# Learned estimates of DFT results for known or invented materials (not calculations)

ML-r2SCAN+rVV10 run on orthorhombic ErTeI (Pmmn) finished: constant-volume specific heat capacity at 298 K = 0.17 J/(g K)
ML-DFT-r2SCAN run on trigonal RhAg4Ga2Al9La (P-3m1) finished: atomisation energy per atom including spin-orbit effects = 3.7 eV per atom
ML-r2SCAN+rVV10 and r2SCAN run on monoclinic barium silver bismuth sulfide BaAgBiS3 (P21/m) finished: polaronic electron mass = 0.6 m_0
ML-r2SCAN+rVV10 run on monoclinic C2H4F2O6Pb2Se2 (C2/c) finished: stiffness coefficient c12 = 26 GPa
ML-DFT-r2SCAN run on orthorhombic intermetallic Zr4Ni3Pd (Pmm2) finished: density = 7.9 g/cm3
ML-DFT-r2SCAN run on monoclinic intermetallic Y2CuAl (P21/c) finished: max. plasma freq. = 2.3 eV
ML-r2SCAN+rVV10 and r2SCAN run on Ba2OSe (Ima2) finished: highest longitudinal piezoelectric constant e = 0.7 C m⁻²
ML-DFT-r2SCAN run on monoclinic Ni6CuLi5Se8S8 (C2) finished: λ_dip (reflectance) = 506 nm
ML-r2SCAN+rVV10 run on SrLaAgS3 (Cmcm) finished: vibrational free energy F_vib at T = 1000 K = -428 meV per atom
ML-r2SCAN+U run on orthorhombic V4Mn2SrS2O14 (P212121) finished: ΔE to next CB (same spin) = 0.0 eV
ML-r2SCAN shifted to the HSE06 gap with spin–orbit coupling run on monoclinic HfGa2Br4Cl2 (C2/m) finished: RI (long-wavelength limit) = 2.1
ML-DFT-r2SCAN run on orthorhombic PtHgSnCu2Se6 (Pmn21) finished: energy of the next conduction band above the lowest one = 0.1 eV
ML-DFT-r2SCAN run on tetragonal calcium sulfide CaS3 (P-421m) finished: hydrostatic piezoelectric strain coefficient (magnitude) = 0.3 pC/N
ML-r2SCAN+rVV10 run on Fd-3m Si(110) covered by Cmc21 Ag2GeS3(110) finished: shortest distance across the interface = 2.2 Å
ML-r2SCAN+U run on monoclinic potassium europium fluoride K3EuF6 (P21/c) finished: ΔE to next CB (same spin) = 0.0 eV
ML-DFT-r2SCAN run on orthorhombic Au2Sc7TeS (Imm2) finished: small-sphere absorption in water over the 700–1350 nm range = 6.3 μm²/μm³
ML-r2SCAN+rVV10 run on Rb2HI (R-3m) finished: effective hole mass for density of states calculations = 15 m_0
ML-r2SCAN+rVV10 and r2SCAN run on InCl3 (C2/m) finished: Frohlich coupling strength for holes = 5
ML-r2SCAN and HSE06 run on orthorhombic Cu3V6Ca3B2O24 (Pnma) finished: electronic polarizability α_e = 45 Å³ per formula unit
ML-DFT-r2SCAN run on tetragonal intermetallic Ca2Pd4GaSn3 (P4/nmm) finished: reflectivity at 550 nm = 69 %
ML-DFT-r2SCAN run on tetragonal intermetallic Ti2Co2CuAl5 (P4/mbm) finished: small-sphere absorption in water over the 400–700 nm range = 15 μm²/μm³
ML-r2SCAN with spin–orbit coupling run on tetragonal potassium lithium magnesium hydride KLi2Mg2H7 (I4/mmm) finished: conduction band spin-splitting energy = 0 meV
ML-r2SCAN+U and HSE06 run on monoclinic MnH2Te2O8 (P21/c) finished: integrated IR intensity (strongest peak) = 2314 km/mol
ML-r2SCAN with spin–orbit coupling run on triclinic tin magnesium tungsten oxide Sn2MgWO6 (P-1) finished: conduction band spin-splitting energy = 0 meV
ML-DFT-r2SCAN run on tetragonal intermetallic MnPt4Cu11 (I4/mmm) finished: imaginary part of the interband dielectric function at 1 eV = 35
ML-r2SCAN shifted to the HSE06 gap run on GaY3HfSe8 (R3m) finished: n(E ⊥ c) at 589 nm = 3.0
ML-DFT-r2SCAN run on tetragonal hafnium niobium silicide HfNb2Si2 (I4/mmm), neutral missing Hf atom, Hf-rich finished: change in total magnetization = 0.0 Bohr magnetons
ML-DFT-HSE06 run on Al14As3P11 (P3) finished: electronic polarizability α_e = 75 Å³ per formula unit
ML-DFT-r2SCAN run on Y4GeAg2Al (R-3m) finished: λ_dip (reflectance) = 443 nm
ML-r2SCAN+rVV10 run on amorphous As45Ge15Te40 (remark: a learned potential made the glass) finished: mean bond length ⟨d⟩ = 2.58 Å
ML-DFT-r2SCAN run on orthorhombic intermetallic MgAu6Zn5 (Immm) finished: optical dielectric constant (imaginary part, 633 nm) = 17
ML-DFT-r2SCAN run on tetragonal intermetallic La3Au2 (P4/mbm) finished: N(E_F) = 1.1 per eV per atom